These calculated values have been blurred a little, so none is exact.

[approximate DFT (r2SCAN)] The VBM of AlN relative to GaN for the junction between the AlN layer and the underlying (0001)-oriented GaN is -0.61 eV.
Our approximate hybrid DFT (HSE06) estimate of the VBM of In<sub>0.25</sub>Ga<sub>0.75</sub>N relative to GaN for the interface of In0.25Ga0.75N on GaN(0001) is about 0.07 eV.
Estimated VBM of In<sub>0.25</sub>Ga<sub>0.75</sub>N relative to GaN for the junction between the In<sub>0.25</sub>Ga<sub>0.75</sub>N layer and the underlying (0001)-oriented GaN (approximate hybrid DFT (HSE06)): 0.25 eV.
For the junction between the In<sub>0.5</sub>Ga<sub>0.5</sub>P layer and the underlying (001)-oriented GaAs, the VBM of In<sub>0.5</sub>Ga<sub>0.5</sub>P relative to GaAs expected from approximate hybrid DFT (HSE06) is about -0.4 eV.
